# Machine-learning estimates for possibly hypothetical materials (not first-principles results)

| formula | space group | theory | remark | highest optical phonon frequency at Γ [cm-1] |
|---|---|---|---|---|
| YMgAlTe4 | P-1, #2 | ML-DFT (r2SCAN) | without LO-TO splitting | 340 |
| Mg4GaGe3 | Pmm2, #25 | ML-DFT (r2SCAN) | without LO-TO splitting | 270 |